Neural-network predictions for known or invented materials (not calculations).

With ML-r²SCAN, we obtain for NaSbTeO6 in Pmmm a K/μ of 1.7.
Calculations on Ga2Cr7Ag3 in P2/m with ML-r²SCAN yield a r.m.s. Fermi speed of 3.5 ×10⁵ m/s.
With ML-r²SCAN, we obtain for SbO5As in Cc (at 300 kelvin) a frequency at which the normalised accumulated lattice thermal conductivity reaches 50% of 59 cm^-1.
With ML-r²SCAN+rVV10, we obtain for Ag4CrTaTe4S2 in P-43m (at 300 kelvin) a median heat-carrier lifetime of 45 ps.